According to ML-DFT-r2SCAN, SrMoFeAs2 (Amm2, No. 38) has an E_coh per atom of 4.11 eV/atom.